Provenance: each value below was estimated by a machine-learned model emulating the named method, and none was calculated or measured. Some random noise has been added.

The ML-predicted HSE06 data give the defect-pair binding energy (all species neutral, positive for attraction) for an extra Ru atom between lattice sites and an interstitial S atom in adjacent positions in the SiGe, ordered as zinc blende (the real alloy is random) lattice as 0.73 eV.
This section concerns Ge (Fd-3m) containing an interstitial O atom attached to the dopant-decorated vacancy AsV (remark: all defects neutral), whose interstitial-to-cluster binding energy in ML-predicted HSE06 is about 1.9 eV.
In the case of the complex formed when the Ag interstitial joins a vacant site bordered by four B in substitutional positions in silicon, the neutral-interstitial binding energy from ML-predicted HSE06 is about 3.7 eV.
Density functional theory with ML-predicted HSE06 puts the pair binding energy (neutral charge states, negative if unbound) for one Zn atom in an interstitial position directly beside O occupying one Si site in SiGe at 2.75 eV.
The pair binding energy (energy of the isolated neutral defects minus that of the neutral pair) that ML-predicted HSE06 assigns to Ni on the Ge sublattice next to an interstitial C atom in SiGe, ordered as zinc blende (the real alloy is random) is about 2.1 eV.
ML-predicted HSE06 puts the pairwise binding energy for a pair of adjacent defects in SiGe (F-43m) comprising a single Ge vacancy and the Cd_Ge substitutional defect (remark: all defects neutral) at 2.23 eV.
The defect-defect binding energy that ML-predicted HSE06 assigns to a complex of one Ag atom in place of a host Ge atom and interstitial H at nearest-neighbour separation in Ge (remark: all defects neutral) is 1.4 eV.
ML-predicted HSE06 interstitial trapping energy (energy before capture minus energy after, neutral charge states throughout) for the Ta interstitial bound to a vacancy decorated with three Mg on adjacent substitutional sites in germanium: 2.8 eV.
Note on interstitial F trapped by the dopant-decorated vacancy SeV in Si: neutral-interstitial binding energy with ML-predicted HSE06 is 3.0 eV.
Within the ML-predicted HSE06 approximation, the binding energy (drop in energy from two distant neutral defects to one neutral pair) for the first-neighbour pair formed by an extra F atom between lattice sites and the Be-on-Si substitution in silicon takes the value 1.85 eV.
Next is a single Be atom replacing Si as a nearest neighbour of the C interstitial in Si (remark: all defects neutral), where ML-predicted HSE06 puts the defect-pair binding energy at 2.7 eV.
When the vacancy-dopant cluster N2AlV in Ge (Fd-3m) is treated with ML-predicted HSE06, the total association energy (energy released when the vacancy and all dopants come together, all species neutral) is 3.77 eV.
ML-predicted HSE06 overall cluster binding energy (all species neutral, positive when more stable than the fully separated parts) for the dopant-decorated vacancy ZnGa3V in germanium: 2.6 eV.
The ML-predicted HSE06 result for the neutral complex binding energy of SiGe (F-43m) containing the Pd_i defect and an extra Zn atom between lattice sites as nearest neighbours is 0.73 eV.
ML-predicted HSE06 | the nearest-neighbour configuration of substitutional vanadium on the Si site and an interstitial Li atom in SiGe, ordered as zinc blende (the real alloy is random) (remark: all defects neutral) | pair binding energy | 0.8 eV
The ML-predicted HSE06 data give the binding energy (drop in energy from two distant neutral defects to one neutral pair) for an interstitial O atom and an extra Nb atom between lattice sites side by side in Ge (Fd-3m) as 1.0 eV.
When a pair of adjacent defects in SiGe (F-43m) comprising the Zn interstitial and the Ca_Ge substitutional defect is treated with ML-predicted HSE06, the binding energy (separated minus paired, all defects neutral) is 2.76 eV.
